amorphous Al46Zn26Si16La12 oxide / ML-DFT (r2SCAN) (remark: a learned potential made the glass) / static dielectric constant 11
CsPaBr6 [R-3m], V_Pa / ML-r²SCAN+rVV10 with HSE06 band edges (remark: further charges may be stable) / (0/-1) level relative to the valence band maximum 1.3 eV
K2HgSiTe4 [Fddd] / ML-r²SCAN+rVV10 / predicted band gap 1.1 eV
La2CoAg [P2_1/m] / ML-DFT (PBEsol) / predicted band gap 0.0 eV
film of CuGa2 on InGaP2(110) / ML-DFT (r2SCAN) / interfacial energy σ 0.6 J/m^2
TlSF [Pmmn] / ML-r²SCAN+rVV10 / predicted band gap 0.6 eV
Tl2HgCdInTa3O14 [P-1] / ML-DFT (r2SCAN) / r2SCAN-calculated ε_inf 5.8
(110)-oriented BaWO4 surface [I4_1/a], from the bulk band edges / ML-DFT (r2SCAN) / VBM depth below vacuum 7.5 eV
Zn3GaAl12 [P4/mmm] / ML-DFT (r2SCAN) / predicted band gap 0.0 eV
Si0.375Ge0.53125Sn0.09375/Sn heterostructure, coherently strained to (001)-oriented Si0.75Ge0.25 / ML-HSE06 + SOC (remark: this method failed a lab check) / ΔEc (Sn relative to Si0.375Ge0.53125Sn0.09375) 0.0 eV
(11-1)-oriented Ca3CrO6 surface [P2_1/c] / ML-r²SCAN+rVV10 / γ_surf 1.0 J/m^2
film of crystalline CdWLu2 on a-ZrO2, with 2 O/nm² at the interface / ML-DFT (r2SCAN) (remark: a learned potential made the glass) / rigid work of separation 4.4 J/m^2
SrInH5 [P2_12_12_1] / ML-r²SCAN+U / conduction-band effective mass 0.7 m_0
amorphous As70Ta30 oxide / ML-DFT (r2SCAN) (remark: a learned potential made the glass) / ΔE_form -2.2 eV atom⁻¹
Rb2WSiN4 [F-43m] / ML-MS2 / predicted band gap 2.2 eV
amorphous Si49Al41Zr10 oxide / ML-DFT (r2SCAN) (remark: a learned potential made the glass) / predicted Eg including tail states 4.2 eV
LaGd3Ag4Sn4 [I4_1/amd] / ML-DFT (r2SCAN) / enthalpy of formation -0.6 eV atom⁻¹
Ta [Im-3m], dilute limit of Cu doping / ML-DFT (r2SCAN) / solution energy relative to the elemental solute 0.7 eV
AgPt2Se4 [P2/m] / ML-DFT (r2SCAN) / enthalpy of formation -0.4 eV atom⁻¹
PtBi on AlGaN2(0001) / ML-r²SCAN with HSE06 band edges (remark: this method failed a lab check) / Schottky barrier to the conduction band 1.6 eV
face-centered cubic Pt, dilute limit of Sc doping / ML-DFT (r2SCAN) / solution energy relative to the elemental solute -4.4 eV
Sc6Al4B9 [P-3m1] / ML-DFT (r2SCAN) / K0 130 GPa
HoTi2Al4 [I4/mmm] / ML-DFT (r2SCAN) (remark: 4f levels left out) / predicted band gap 0.0 eV
(110)-oriented Mg2Cd surface [I4/mmm] / ML-DFT (r2SCAN) / γ_surf 0.7 J/m^2
amorphous Si44N30H26 at 2.172 g/cm³ / ML-r²SCAN+rVV10 (remark: a learned potential made the glass) / Young's modulus 100 GPa
Pd2CuSi4 [P1] / ML-DFT (r2SCAN) / enthalpy of formation -0.2 eV atom⁻¹
amorphous Zr0.23Co0.08B0.69 / ML-DFT (r2SCAN) (remark: a learned potential made the glass; the modulus is about 15% above a fully relaxed glass's) / Young's modulus 241 GPa
(001)-oriented Fe2Al3Ga surface [Pmm2] / an ML model of the study of adsorption in HSE06+D4 (starting from r²SCAN's structures) / F adsorption energy (HSE06+D4) -1.6 eV
amorphous Ti0.65Ge0.21Ga0.14O1.93 / ML-r²SCAN with HSE06's shift (remark: a learned potential made the glass; this method failed a lab check) / predicted band gap energy by the Tauc method 4.2 eV
TaAs(001) deposited on Mo3Al2C(100) / ML-r²SCAN+rVV10 (remark: this method failed a lab check) / work of interfacial separation 4.8 J/m^2
In0.3125Ga0.6875As/In0.75Ga0.25As0.5625P0.4375 on GaAs(001) / ML-HSE06 + SOC (remark: this method failed a lab check) / ΔEc (In0.75Ga0.25As0.5625P0.4375 relative to In0.3125Ga0.6875As) 0.0 eV
BAsO4(100)/ZnWO4(010) interface / ML-r²SCAN+rVV10 with HSE06 band edges / ΔEv (BAsO4 relative to ZnWO4) -2.6 eV